the nickel rhodium sulfide NiRh2S4 [C2/m] was studied in ML-HSE06 hybrid DFT, where its predicted energy gap equals 0.9 eV.
Within ML-r2SCAN meta-GGA, a-(Y0.57Al0.39Sc0.04)2O3 (remark: a learned potential made the glass) is found to have a predicted bandgap with tail states of 4.2 eV.
Within ML-r2SCAN+rVV10, Cr8Ir intermetallic [I4/mmm] is found to have a shear elastic modulus of 117 GPa.
the yttrium magnesium oxide Y2Mg2O5 [P-1] was studied in ML-r2SCAN+U, where its predicted energy gap equals 4.5 eV.
Within ML-r2SCAN meta-GGA, the magnesium phosphide Mg3P2 [Ia-3] is found to have a conduction-band effective mass of 0.4 m_e.
the aluminum tungsten oxide Al2WO5 [P-1] was studied in ML-r2SCAN meta-GGA (remark: without LO-TO splitting), where its ω_max(Γ) equals 831 cm^-1.
Tb4MnSn2 [R-3m] was studied in ML-r2SCAN meta-GGA, where its bulk elastic modulus equals 60 GPa.
the potassium tantalum oxide K3TaO4 [P2/c] was studied in ML-r2SCAN+rVV10, where its bulk elastic modulus equals 55 GPa.
Ag2O(100) [Pn-3m] on AlAs(110) [F-43m] was studied in ML-r2SCAN+rVV10 with HSE06 band edges, where its valence band step from AlAs to Ag2O equals -0.4 eV.
Within ML-r2SCAN+rVV10, a-Zr-Nb-La-O (cation ratio Zr:Nb:La = 45:36:19) (remark: a learned potential made the glass) is found to have a dens. of 5.4 g cm⁻³.
Within ML-HSE06+D3, CdAlSbSe [Cm] is found to have a predicted energy gap of 1.5 eV.
Within ML-r2SCAN+U, the zinc manganese oxide Zn2Mn3O8 [C2/m] is found to have a conduction-band effective mass of 1.9 m_e.